Machine-learning estimates (not first-principles results):

Within ML-DFT (r2SCAN), amorphous Ti92Zn8 oxide (remark: a learned potential made the glass) is found to have a static relative permittivity εr of 31.
amorphous titanium calcium zirconium oxide (Ca/(Ti+Ca+Zr) = 0.34, Zr/(Ti+Ca+Zr) = 0.04) was studied in ML-DFT (r2SCAN) (remark: a learned potential made the glass), where its static relative permittivity εr equals 22.
Within ML-DFT (r2SCAN), amorphous barium strontium oxide (Ba0.74Sr0.26O) (remark: a learned potential made the glass) is found to have a static relative permittivity εr of 17.
a-Te-Ge-Se (32 at.% Ge and 27 at.% Se, balance Te) was studied in ML-DFT (r2SCAN) (remark: a learned potential made the glass), where its static relative permittivity εr equals 17.
Within ML-DFT (r2SCAN), amorphous tin aluminum indium oxide (Al/(Sn+Al+In) = 0.27, In/(Sn+Al+In) = 0.21) (remark: a learned potential made the glass) is found to have a static relative permittivity εr of 14.
Within ML-DFT (r2SCAN), amorphous boron lanthanum silicon titanium oxide (La/(B+La+Si+Ti) = 0.18, Si/(B+La+Si+Ti) = 0.1, Ti/(B+La+Si+Ti) = 0.04) (remark: a learned potential made the glass) is found to have a static relative permittivity εr of 8.
Within ML-DFT (r2SCAN), amorphous Sr84Ga16 oxide (remark: a learned potential made the glass) is found to have a static relative permittivity εr of 14.
Within ML-DFT (r2SCAN), amorphous Cu62Zr38 oxide (remark: a learned potential made the glass) is found to have a static relative permittivity εr of 19.
Within ML-DFT (r2SCAN), Sn-P-As-Ga metallic glass (14 at.% P, 10 at.% As and 8 at.% Ga, balance Sn) (remark: a learned potential made the glass) is found to have a static relative permittivity εr of 27.
Within ML-DFT (r2SCAN), amorphous Si82Hf14Zn4 oxide (remark: a learned potential made the glass) is found to have a static relative permittivity εr of 5.0.
Within ML-DFT (r2SCAN), a-SiAlMgBON (22.9 at.% Si, 8.1 at.% Al, 5.9 at.% Mg, 5.5 at.% B, 28.8 at.% O and 28.8 at.% N) (remark: a learned potential made the glass) is found to have a static relative permittivity εr of 8.
a-Se-Te-Ge (33 at.% Te and 32 at.% Ge, balance Se) was studied in ML-DFT (r2SCAN) (remark: a learned potential made the glass), where its static relative permittivity εr equals 15.
a-ITZO (Sn:In:Zn = 42:36:22) was studied in ML-DFT (r2SCAN) (remark: a learned potential made the glass), where its static relative permittivity εr equals 15.
Within ML-DFT (r2SCAN), amorphous lanthanum scandium oxide (La0.54Sc0.46O1.5) (remark: a learned potential made the glass) is found to have a static relative permittivity εr of 24.
Within ML-DFT (r2SCAN), amorphous tellurium aluminum lead niobium oxide (Al/(Te+Al+Pb+Nb) = 0.2, Pb/(Te+Al+Pb+Nb) = 0.18, Nb/(Te+Al+Pb+Nb) = 0.14) (remark: a learned potential made the glass) is found to have a static relative permittivity εr of 18.
Within ML-DFT (r2SCAN), amorphous bismuth tantalum oxide (Ta/(Bi+Ta) = 0.45) (remark: a learned potential made the glass) is found to have a static relative permittivity εr of 26.
a-SiLaON (28.4 at.% Si, 11.6 at.% La, 31.2 at.% O and 28.8 at.% N) was studied in ML-DFT (r2SCAN) (remark: a learned potential made the glass), where its static relative permittivity εr equals 13.
a-In-S-Sb-Ge (31 at.% S, 9 at.% Sb and 7 at.% Ge, balance In) was studied in ML-DFT (r2SCAN) (remark: a learned potential made the glass), where its static relative permittivity εr equals 28.
amorphous lanthanum tantalum oxide (Ta/(La+Ta) = 0.44) was studied in ML-DFT (r2SCAN) (remark: a learned potential made the glass), where its static relative permittivity εr equals 22.
amorphous tantalum zirconium lanthanum oxide (Zr/(Ta+Zr+La) = 0.4, La/(Ta+Zr+La) = 0.12) was studied in ML-DFT (r2SCAN) (remark: a learned potential made the glass), where its static relative permittivity εr equals 21.
a-SiAlON (33.8 at.% Si, 6.9 at.% Al, 21.9 at.% O and 37.4 at.% N) was studied in ML-DFT (r2SCAN) (remark: a learned potential made the glass), where its static relative permittivity εr equals 8.
amorphous tantalum strontium oxide (Sr/(Ta+Sr) = 0.46) was studied in ML-DFT (r2SCAN) (remark: a learned potential made the glass), where its static relative permittivity εr equals 14.
a-Sb-S-Ge (22 at.% S and 8 at.% Ge, balance Sb) was studied in ML-DFT (r2SCAN) (remark: a learned potential made the glass), where its static relative permittivity εr equals 38.
Within ML-DFT (r2SCAN), amorphous Si68Y32 oxynitride with 74% N (remark: a learned potential made the glass) is found to have a static relative permittivity εr of 13.
Within ML-DFT (r2SCAN), amorphous titanium tantalum oxide (Ta/(Ti+Ta) = 0.26) (remark: a learned potential made the glass) is found to have a static relative permittivity εr of 27.
a-Se-As-Sb (25 at.% As and 4 at.% Sb, balance Se) was studied in ML-DFT (r2SCAN) (remark: a learned potential made the glass), where its static relative permittivity εr equals 12.
Within ML-DFT (r2SCAN), a-LaAlHfON (19.7 at.% La, 13 at.% Al, 9.2 at.% Hf, 38.9 at.% O and 19.1 at.% N) (remark: a learned potential made the glass) is found to have a static relative permittivity εr of 21.
amorphous tin zinc gallium oxide (Zn/(Sn+Zn+Ga) = 0.26, Ga/(Sn+Zn+Ga) = 0.06) was studied in ML-DFT (r2SCAN) (remark: a learned potential made the glass), where its static relative permittivity εr equals 14.
Within ML-DFT (r2SCAN), a-Sb-Se-Te (32 at.% Se and 13 at.% Te, balance Sb) (remark: a learned potential made the glass) is found to have a static relative permittivity εr of 40.
a-Se-Ge-Te-Sb (31 at.% Ge, 26 at.% Te and 5 at.% Sb, balance Se) was studied in ML-DFT (r2SCAN) (remark: a learned potential made the glass), where its static relative permittivity εr equals 16.
amorphous Al66Hf21Zr9Si4 oxide was studied in ML-DFT (r2SCAN) (remark: a learned potential made the glass), where its static relative permittivity εr equals 12.
Within ML-DFT (r2SCAN), a-YLaON (36.5 at.% Y, 5.9 at.% La, 45.5 at.% O and 12.1 at.% N) (remark: a learned potential made the glass) is found to have a static relative permittivity εr of 21.